Predictions of a model fitted to DFT (not first-principles results).

[an ML model of the study of adsorption in HSE06 (starting from r²SCAN's structures)] Dy2HfIr3 (P63/mmc, No. 194), (0001) slab: E_ads(O) from HSE06 = -1.66 eV
[ML-DFT-r2SCAN] Li2NdCo6B6 (P21/c, No. 14), (001) slab: r²SCAN ΔE_ads(F) = -2.32 eV
[ML-DFT-r2SCAN] Cu2ZnGe2 (P63/mmc, No. 194), (10-12) slab: r²SCAN ΔE_ads(S) = -0.89 eV
[ML-RPBE] Ta2RhNi2 (P4/nmm, No. 129), (001) slab: DFT (RPBE) adsorption energy for H* = -0.45 eV